amorphous Zr36Zn33Sn18Ga13 oxide by ML-r²SCAN+rVV10 (remark: a learned potential made the glass) => Young's modulus 119 GPa
Ag3Sn/AlN(10-10) interface by ML-r²SCAN with HSE06 band edges (remark: this method failed a lab check) => n-SBH 2.9 eV
a-Zr0.68Hf0.2Nb0.12O2.06 by ML-r²SCAN (remark: a learned potential made the glass) => low-frequency dielectric constant 23
junction between Y0.5Bi0.5ScO3 and KTaO3, (001) orientation, at the in-plane lattice constant of Ba0.5Sr0.5Hf0.25Sn0.75O3 by an ML model of a dielectric-dependent hybrid+SOC (remark: this method failed a lab check) => conduction-band offset (KTaO3 minus Y0.5Bi0.5ScO3) -1.2 eV
BaBi2Te4 (barium bismuth telluride) [Pnma, No. 62], neutral Bi monovacancy, μ_Bi at the Bi-rich limit by ML-r²SCAN+rVV10 => defect formation enthalpy ΔH_f 2.2 eV
intermetallic NaZn2GaBi2 [Cmcm, No. 63] by ML-r²SCAN+rVV10 => predicted band gap E_g 0.0 eV
PInO4 [C2221, No. 20] by ML-r²SCAN+U+rVV10 => predicted band gap E_g 3.6 eV
Li2UC2 (lithium uranium carbide) [P-3m1, No. 164] by ML-r²SCAN => unscreened plasma frequency 2.1 eV
BeAu2F8 [P4/nmm], Li on Be's site, in the growth that favours it most by ML-r²SCAN with HSE06 band edges (remark: further charges may be stable) => formation energy for E_F in the middle of the band gap 0.7 eV
Y2O2(CO3) [C2/c], (110) surface, from the bulk band edges by ML-HSE06 => ionization potential (IP) 7.8 eV
junction between In0.0625Al0.9375As and AlAs0.4375P0.375Sb0.1875, (001) orientation, at the in-plane lattice constant of InP by ML-HSE06+SOC (remark: this method failed a lab check) => valence-band offset (In0.0625Al0.9375As minus AlAs0.4375P0.375Sb0.1875) -0.1 eV
Cs6PbBr8 (cesium lead bromide) [R-3, No. 148], Pb self-interstitial by ML-r²SCAN+rVV10 with HSE06 band edges (remark: further charges may be stable) => (+1/0) thermodynamic transition level above the valence band edge 2.9 eV
Li4Ni9O11 [R-3m], (01-12) surface by ML-r²SCAN => ionization potential (IP) 4.4 eV
P63/mmc PdTe(10-10) contact to Pnma NdScO3(001) by ML-r²SCAN+rVV10 with HSE06 band edges (remark: this method failed a lab check; 4f levels left out) => n-SBH 3.6 eV
FeNbO4 (iron niobium oxide) [P21/c, No. 14], (011)-oriented surface by ML-r²SCAN+U => ionization potential (IP) 7.6 eV
amorphous W40Fe34Y26 by ML-r²SCAN (remark: a learned potential made the glass; the modulus is about 15% above a fully relaxed glass's) => Young's modulus 89 GPa
CaBi2O4 (calcium bismuth oxide) [P21/m, No. 11] by ML-r²SCAN => average linear thermal expansion coefficient at 300 K 12 ×10⁻⁶ K⁻¹
junction between In0.125Al0.3125Ga0.5625N and In0.125Al0.875N, (0001) orientation, at the in-plane lattice constant of ZnO by ML-HSE06+SOC (remark: this method failed a lab check) => conduction-band offset (In0.125Al0.875N minus In0.125Al0.3125Ga0.5625N) 0.7 eV
SrAu2GeSe4 [P63/m, No. 176] by ML-r²SCAN+rVV10 => effective mass (holes) 0.7 mₑ
Cd2OSe [I-42d, No. 122], O-site N by ML-HSE06 (remark: further charges may be stable) => (0/-1) thermodynamic transition level above the valence band edge 0.7 eV
AlTe (aluminum telluride) [C2, No. 5] by ML-r²SCAN and r²SCAN+rVV10 => high-frequency dielectric constant 7.1
intermetallic Sr3Ca3La3In13 [R-3, No. 148], (10-11)-oriented surface by ML-r²SCAN => surface energy σ 0.7 J/m^2
a-Si0.67Al0.23Ta0.1O1.93 by ML-HSE06 (remark: a learned potential made the glass) => predicted bandgap energy with band tails included 5.2 eV
amorphous Co66B15Mn19 by ML-r²SCAN (remark: a learned potential made the glass; the modulus is about 15% above a fully relaxed glass's) => Young's modulus 165 GPa
intermetallic BaRh2Bi [Cmce, No. 64] by ML-r²SCAN => heat of formation -0.4 eV/atom
junction between Si0.625Ge0.375 and Al0.5Ga0.5As0.5P0.4375Sb0.0625, (110) orientation, at the in-plane lattice constant of Si by ML-HSE06+SOC (remark: this method failed a lab check) => conduction-band offset (Al0.5Ga0.5As0.5P0.4375Sb0.0625 minus Si0.625Ge0.375) 0.1 eV
Ca3EuO4 (calcium europium oxide) [Cmmm, No. 65], (010)-oriented surface by ML-r²SCAN+rVV10 => surface energy σ 0.8 J/m^2
junction between PbHf0.75Sn0.25O3 and NaSbO3, (001) orientation, at the in-plane lattice constant of Ba0.5Pb0.5TiO3 by an ML model of a dielectric-dependent hybrid+SOC (remark: this method failed a lab check) => conduction-band offset (NaSbO3 minus PbHf0.75Sn0.25O3) -1.7 eV
intermetallic Ti2PbRh [Cmcm, No. 63] by ML-r²SCAN => predicted band gap E_g 0.0 eV
Sr2TaSb3H8O8 [Cm, No. 8], (010)-oriented surface, from the bulk band edges by ML-r²SCAN+rVV10 => ionization potential (IP) 5.5 eV
Ni2Se3 [Pbcn] by ML-r²SCAN+rVV10 (remark: without LO-TO splitting) => top zone-centre optical mode 260 cm^-1
intermetallic Ta18V5Co8Rh3 [Immm, No. 71] by ML-r²SCAN => heat of formation -0.2 eV/atom